Estimated by a model fitted to DFT

Zr5Al3C(0001)/gallium arsenide (111)A was studied in estimated r²SCAN+rVV10 (remark: this method failed a lab check: work of separation), where its ideal work of separation (W_sep) equals 2.9 J/m2.

Within estimated r²SCAN+rVV10, niobium carbide (100)/Mo3Al2C(100) is found to have an ideal work of separation (W_sep) of 3.2 J/m2.

Within estimated r²SCAN+rVV10, tantalum tetratelluride (100)/calcium bromide (010) (remark: this method failed a lab check: work of separation) is found to have an ideal work of separation (W_sep) of 0.2 J/m2.

Fm-3m CdO(100) on Pnnm Bi2O2S(110) was studied in estimated r²SCAN+rVV10, where its ideal work of separation (W_sep) equals 0.6 J/m2.

Within estimated r²SCAN+rVV10, yttrium hexaboride (110)/barium zincate (0001) (remark: this method failed a lab check: work of separation) is found to have an ideal work of separation (W_sep) of 2 J/m2.

scandium tantalate (010)/Ag2BaSnS4(001) was studied in estimated r²SCAN+rVV10, where its ideal work of separation (W_sep) equals 0.6 J/m2.

copper diselenide (101)/AuZn(100) was studied in estimated r²SCAN+rVV10, where its ideal work of separation (W_sep) equals 1.7 J/m2.

Within estimated r²SCAN+rVV10, AlInN2(010) [wurtzite (10-10)]/Cu2MgSiSe4(110) is found to have an ideal work of separation (W_sep) of 1 J/m2.

Within estimated r²SCAN+rVV10, P63/mmc TiSe(10-10) on P63mc CuI(10-10) (remark: this method failed a lab check: work of separation) is found to have an ideal work of separation (W_sep) of 0.5 J/m2.

ruthenium(0001) on molybdenum monoboride (110) (α-MoB structure) was studied in estimated r²SCAN+rVV10 (remark: this method has passed no lab check, and failed one on pairs that react), where its separation work equals 4.7 J/m2.

bismuth metasilicate (110)/magnesium silicide (110) was studied in estimated r²SCAN+rVV10, where its ideal work of separation (W_sep) equals 1.8 J/m2.

Within estimated r²SCAN+rVV10, NbIr(101)/indium phosphide (111)A (remark: this method failed a lab check: work of separation) is found to have an ideal work of separation (W_sep) of 2.5 J/m2.

osmium(0001) on titanium carbide (110) (rock salt structure) was studied in estimated r²SCAN+rVV10 (remark: this method has passed no lab check, and failed one on pairs that react), where its separation work equals 5.4 J/m2.

titanium nitride (100)/cadmium metaarsenate (10-10) was studied in estimated r²SCAN+rVV10 (remark: this method failed a lab check: work of separation), where its ideal work of separation (W_sep) equals 2.6 J/m2.

indium(110)/titanium trisulfide (001) was studied in estimated r²SCAN+rVV10 (remark: this method failed a lab check: work of separation), where its ideal work of separation (W_sep) equals 0.4 J/m2.

P-3m1 Zr5Te6(11-20) on Pm-3n V3Sb(100) was studied in estimated r²SCAN+rVV10, where its ideal work of separation (W_sep) equals 2.6 J/m2.